Machine-learning estimates, not calculations

* monoclinic HfO$_{2}$, boron replacing hafnium neighboring sulfur replacing oxygen: ML-estimated HSE06 binding energy (positive if they attract) (B_Hf(-3) + S_O(0) → B_Hf–S_O(-3)) 1.8 eV
* wurtzite ZnO [P6$_{3}$mc, hexagonal], sodium replacing zinc neighboring niobium replacing zinc: surrogate HSE06 binding energy (positive if they attract) (Na_Zn(-1) + Nb_Zn(+3) → Na_Zn–Nb_Zn(+2)) 1.47 eV
* cassiterite (SnO$_{2}$), phosphorus replacing tin neighboring a vanadium interstitial: ML-estimated HSE06 (remark: shallow levels aren't counted) transition level below conduction band (+2/+1) 0.36 eV
* 2H-WSe2 [P63/mmc], Mo on W's site next to Mo on W's site: ML-HSE06 binding energy (positive if they attract) (Mo_W(0) + Mo_W(0) → Mo_W–Mo_W(0)) -0.16 eV
* 4H-SiC, beryllium replacing silicon neighboring titanium replacing carbon: surrogate HSE06 (remark: shallow levels aren't counted) transition level above valence band (0/-1) 1.73 eV
* ZrO2 [P21/c], Ni migration by the vacancy mechanism, monoclinic, on Zr's site, paired with a vacancy of Zr, charge +2: ML-r²SCAN migration barrier 3.13 eV
* hexagonal BN, antisite boron on the nitrogen sublattice neighboring tin replacing boron: ML-predicted HSE06 (remark: shallow levels aren't counted) transition level above valence band (-1/-3) 5.45 eV
* HfZrO$_{4}$ [Pc, monoclinic], beryllium replacing zirconium neighboring a hydrogen interstitial, compositionally ordered alloy: ML-HSE06 binding energy (positive if they attract) (Be_Zr(+1) + H_i(+1) → Be_Zr–H_i(+2)) 0.77 eV
* argutite (GeO$_{2}$), indium replacing germanium neighboring a lithium interstitial: ML-HSE06 (remark: shallow levels aren't counted) transition level above valence band (+1/0) 0.05 eV
* zinc-blende ZnS, vanadium interstitial migration, neutral charge state: estimated r²SCAN migration barrier 1.05 eV
* zircon-type ZrSiO$_{4}$, yttrium interstitial migration, 1+ charge state: ML-r²SCAN migration barrier 0.3 eV
* anatase TiO$_{2}$, carbon replacing oxygen neighboring a chlorine interstitial: estimated HSE06 binding energy (positive if they attract) (between neutral defects) 1.15 eV
* cubic BAs [F$\bar{4}$3m, cubic], beryllium replacing boron neighboring molybdenum replacing boron: surrogate HSE06 binding energy (positive if they attract) (between neutral defects) 1.69 eV
* zinc-blende GaAs, vanadium interstitial migration, 1+ charge state: ML-estimated HSE06 migration barrier 0.99 eV
* rhombohedral LaAlO3 [R-3c], Na on La's site next to Si on Al's site: ML-HSE06 binding energy (positive if they attract) (Na_La(+1) + Si_Al(+1) → Na_La–Si_Al(+2)) 0.03 eV
* beta-Ga2O3 [C2/m], As on O's site next to Ti on Ga's site: ML-predicted HSE06 (remark: shallow levels aren't counted) transition level below conduction band (+4/+2) 2.82 eV